La10Sc10Al5Fe12Pt8 in P4/nmm; ML-DFT (r2SCAN); net magnetization 0.002 μB per atom